Sb1 Sc5 Te5 [C2/m], scandium interstitial migration, path: the easiest | ML-r²SCAN+rVV10 on a learned potential's paths | diffusion energy barrier 1.20 eV
Ba6 In3 Mg20 [R-3m], neutral vacancy on the magnesium sublattice (V<sub>Mg</sub>), magnesium chemical potential at its upper limit | ML-DFT-r2SCAN | energy of formation 0.55 eV
MgTe/AlP<sub>1−x</sub>Sb<sub>x</sub> (x = 0.625) heterojunction, (001) orientation, at the in-plane lattice constant of GaSb | ML-HSE06 + SOC (remark: this method failed a lab check) | CBM of the second layer relative to the first layer -0.81 eV
cubic PbTe(100) grown on hexagonal WSe<sub>2</sub>(0001) | ML-r²SCAN+rVV10 with HSE06 band edges | VBM of the film relative to the substrate 0.35 eV
Ag5 S7 Si2 [Cc], single Ag ↔ Si site swap, charge: 0 | ML-DFT-r2SCAN | site-exchange energy for two neighboring atoms 1.48 eV
Cu host with Y solute at T = 850 K | ML-DFT-r2SCAN | free energy change per solute atom on segregation from the bulk to grain boundaries -1.40 eV
ML SnS on a Mo(110) electrode | ML-r²SCAN+rVV10 | unrelaxed separation energy per unit area 3.93 J m⁻²
ScGe on AlGaSb2(001) | ML-r²SCAN with HSE06 band edges (remark: this method failed a lab check) | Schottky barrier to the conduction band 0.30 eV
Zn3Ge2O7 [C2221], (310) surface | ML-DFT-r2SCAN | ionization potential (IP) 7.18 eV
Sn<sub>15</sub>Sb<sub>27</sub>Se<sub>58</sub> glass | ML-r²SCAN+D3 (remark: a learned potential made the glass) | estimated bandgap without tail states 1.39 eV
74SiO<sub>2</sub>·15.6Al<sub>2</sub>O<sub>3</sub>·5.8TiO<sub>2</sub>·4.6ZrO<sub>2</sub> glass | ML-r²SCAN with HSE06's shift (remark: a learned potential made the glass; this method failed a lab check) | estimated Tauc optical gap 4.80 eV
(B<sub>2</sub>O<sub>3</sub>)<sub>0.86</sub>(Ga<sub>2</sub>O<sub>3</sub>)<sub>0.14</sub> glass | ML-DFT-r2SCAN (remark: a learned potential made the glass) | static dielectric constant ε<sub>0</sub> 4.21
N5 Sr1 Ti4(001) slab [I4/m] | ML-DFT-r2SCAN | energy of fluorine adsorption with the regularized-restored SCAN (r²SCAN) functional -2.42 eV
Ca7Ni2Ag [P4/mbm] | ML-DFT-r2SCAN | plasma frequency 2.54 eV
Ir/ZnO(0001) interface | ML-DFT-r2SCAN | interface energy E<sub>int</sub> 2.38 J m⁻²
Sc4Zn3Cd3Te12 [Amm2], at 300 K | ML-r²SCAN+rVV10 | lattice thermal conductivity without isotope scattering 1.72 W/mK
30.2In<sub>2</sub>O<sub>3</sub>·26.7Ta<sub>2</sub>O<sub>5</sub>·15.5B<sub>2</sub>O<sub>3</sub>·27.6ZrO<sub>2</sub> glass | ML-r²SCAN+rVV10 (remark: a learned potential made the glass) | mass density ρ<sub>m</sub> 6.47 g/cm³
Pu3 Rb3 Sc8 U1 [R-3m] | ML-DFT-HSE06 | estimated band gap 0.00 eV
Ga<sub>22</sub>Sb<sub>45</sub>Se<sub>33</sub> glass | ML-r²SCAN+rVV10 (remark: a learned potential made the glass) | modulus of elasticity 35.1 GPa
C<sub>10</sub>H<sub>7</sub>NO<sub>2</sub> [P-1], hydrogen self-interstitial (H<sub>i</sub>) | ML-DD-RSH-CAM (remark: further charges may be stable) | E(−1/0) - E<sub>VBM</sub> 3.53 eV
Hf5 In5 Ti2(112) slab [C2/m] | ML-DFT-r2SCAN | surface energy per unit area 1.47 J m⁻²
N7 Sc19 Y8 [Fm-3m], single Sc ↔ Y site swap, charge: 0 | ML-DFT-r2SCAN | site-exchange energy for two neighboring atoms 0.05 eV
N4 Na1 Ta3(021) slab [Cmmm] | ML-RPBE | RPBE-calculated hydrogen adsorption energy ΔE_H* -0.37 eV
Fe3 Mn1 Th4 [P2/c] | ML-DFT-r2SCAN | plasma frequency 2.46 eV
YbAl3 [Pm-3m] | ML-DFT-r2SCAN | intrinsic resistivity at 300 K 9.0 μΩ·cm
Ge2 Ta1(22-43) slab [P6<sub>4</sub>22] | ML-DFT-r2SCAN | work function 4.40 eV
Cu1 In1 Rh1 [P4<sub>2</sub>/mmc] | ML-DFT-r2SCAN | plasma frequency 5.35 eV
Cr2 Ni1 Pd6 [Fmmm], palladium diffusion via vacancies, path: the easiest | ML-r²SCAN on a learned potential's paths | diffusion energy barrier 1.00 eV
a-Al<sub>2</sub>O<sub>3</sub>/crystalline NbWC<sub>2</sub> interface | ML-DFT-r2SCAN (remark: a learned potential made the glass; this method failed a lab check) | effective gate work function φ<sub>m</sub>,eff 4.07 eV
amorphous Co53B43Sr4 | ML-DFT-r2SCAN (remark: a learned potential made the glass) | mass density ρ<sub>m</sub> 7.02 g/cm³
Si<sub>1−x</sub>Ge<sub>x</sub> (x = 0.71875)/Si<sub>1−x</sub>Ge<sub>x</sub> (x = 0.0625) heterojunction, (001) orientation, at the in-plane lattice constant of Si | ML-HSE06 + SOC (remark: this method failed a lab check) | VBM of the first layer relative to the second layer 0.69 eV
Nb(110) coating on GaPO<sub>4</sub>(01−12) | ML-r²SCAN+rVV10 (remark: this method failed a lab check) | ideal work of separation (W<sub>sep</sub>) 2.21 J m⁻²